Machine-learning estimates, not calculations

{"compound": "3C-Ag(110)/monoclinic Bi₂Se₃O₁₀(100) stack", "method": "ML-estimated r2SCAN+rVV10", "remark": "this method failed a lab check: work of separation", "work of separation [J/m2]": 0.68}
{"compound": "fcc Cu(100)/cubic Laves phase LuIr₂(110) stack", "method": "ML-estimated r2SCAN+rVV10", "work of separation [J/m2]": 3.97}
{"compound": "cubic SrTl(100)/orthorhombic Ag₃Sn(100) stack", "method": "ML-estimated r2SCAN+rVV10", "work of separation [J/m2]": 1.59}
{"compound": "cubic LaZn(110)/orthorhombic LaGaO₃(100) stack", "method": "ML-estimated r2SCAN+rVV10", "remark": "this method failed a lab check: work of separation", "work of separation [J/m2]": 2.3}
{"compound": "rhombohedral NaN₃(01-12)/hexagonal MoSe₂(0001) stack", "method": "ML-estimated r2SCAN+rVV10", "work of separation [J/m2]": 0.24}
{"compound": "CsCl-type PrMg(100)/cubic antiperovskite K₃OI(100) stack", "method": "ML-estimated r2SCAN+rVV10", "remark": "this method failed a lab check: work of separation", "work of separation [J/m2]": 1.15}
{"compound": "cubic CoSi₂(110)/tetragonal Sr₃Ti₂O₇(001) stack", "method": "ML-estimated r2SCAN+rVV10", "remark": "this method failed a lab check: work of separation", "work of separation [J/m2]": 0.84}
{"compound": "Fd-3m MgCu2(111) on P63mc CdSe(10-10)", "method": "ML-estimated r2SCAN+rVV10", "remark": "this method failed a lab check: work of separation", "work of separation [J/m2]": 1.25}
{"compound": "cubic FeCo(110)/monoclinic Cu₆Sn₅(100) stack", "method": "ML-estimated r2SCAN+rVV10", "work of separation [J/m2]": 2.85}
{"compound": "tetragonal BaNb₄O₆(001)/NaCl-type LiI(100) stack", "method": "ML-estimated r2SCAN+rVV10", "remark": "this method failed a lab check: work of separation", "work of separation [J/m2]": 0.79}
{"compound": "Fm-3m TaN(100) on R-3m Bi2GeTe4(0001)", "method": "ML-estimated r2SCAN+rVV10", "remark": "this method failed a lab check: work of separation", "work of separation [J/m2]": 0.93}
{"compound": "Fm-3m YP(100) on Pnnm CrB4(101)", "method": "ML-estimated r2SCAN+rVV10", "work of separation [J/m2]": 1.88}
{"compound": "hexagonal Re(0001)/orthorhombic SrSi₆N₈(010) stack", "method": "ML-estimated r2SCAN+rVV10", "remark": "this method failed a lab check: work of separation", "work of separation [J/m2]": 2.89}
{"compound": "hexagonal MoP(10-10)/hexagonal Ti(0001) stack", "method": "ML-estimated r2SCAN+rVV10", "work of separation [J/m2]": 4.82}
{"compound": "tetragonal Pt₃Ge(101)/hexagonal WC(10-10) stack", "method": "ML-estimated r2SCAN+rVV10", "work of separation [J/m2]": 3.49}
{"compound": "P4/mmm TaRu(110) on P63/mmc AuSn(10-10)", "method": "ML-estimated r2SCAN+rVV10", "work of separation [J/m2]": 2.73}
{"compound": "orthorhombic LaYO₃(110)/tetragonal CuInSe₂(103) stack", "method": "ML-estimated r2SCAN+rVV10", "work of separation [J/m2]": 1.06}
{"compound": "I4/mmm ZrAl3(001) on Pm-3m Ti3AlN(110)", "method": "ML-estimated r2SCAN+rVV10", "work of separation [J/m2]": 3.27}
{"compound": "cubic Sc₃InN(110)/cubic InAs(110) stack", "method": "ML-estimated r2SCAN+rVV10", "remark": "this method failed a lab check: work of separation", "work of separation [J/m2]": 2.2}
{"compound": "I4/mmm Ba2ZrS4(001) on R-3m MgCN2(01-12)", "method": "ML-estimated r2SCAN+rVV10", "work of separation [J/m2]": 0.73}
{"compound": "tetragonal Nb₄N₅(100)/cubic TaN(100) stack", "method": "ML-estimated r2SCAN+rVV10", "work of separation [J/m2]": 2.6}
{"compound": "Fd-3m NdPt2(110) on Pnma GdScO3(001)", "method": "ML-estimated r2SCAN+rVV10", "remark": "this method failed a lab check: work of separation", "work of separation [J/m2]": 1.96}
{"compound": "orthorhombic Hf₃AlN(001)/face-centered cubic Al(110) stack", "method": "ML-estimated r2SCAN+rVV10", "work of separation [J/m2]": 2.75}
{"compound": "tetragonal CdZnTe₂(100) [zincblende (110)]/orthorhombic perovskite LaCrO₃(100) stack", "method": "ML-estimated r2SCAN+rVV10", "work of separation [J/m2]": 0.82}